Surrogate-model predictions

Within estimated r2SCAN+rVV10, X2 oxyorthosilicate-structured Y2SiO5 (001) covered by Nb (110) (remark: this method failed a lab check: a work of adhesion's change between two substrates) is found to have an interface separation energy of 1.41 J m⁻². Within estimated r2SCAN+rVV10, Sn(100) on HfO2(111) (baddeleyite structure) (remark: this method failed a lab check: a work of adhesion's change between two substrates) is found to have an interface separation energy of 0.48 J m⁻².